Machine-learning estimates, not calculations

| Crystal | Space group | System | Theory | Remark | Result |
|---|---|---|---|---|---|
| tungstenite (tungsten disulfide) | P6₃/mmc | As(W)–Va(S) | ML-estimated HSE06 | - | E_bind for EF at the VBM (positive = bound) 0.61 eV |
| 4H-SiC | P63mc | vanadium (V, which isn't a vacancy) on Si's site next to Y on C's site | estimated HSE06 | shallow levels aren't counted | charge-state transition level (0/-1) referenced to the VBM 2.31 eV |